Neural-network predictions for possibly hypothetical materials.

crystal; symmetry; system; functional; valence band maximum below the vacuum level [eV]
Al4Se3S3; P21/c; (100) surface, from the bulk band edges; ML-r²SCAN+rVV10; 6.34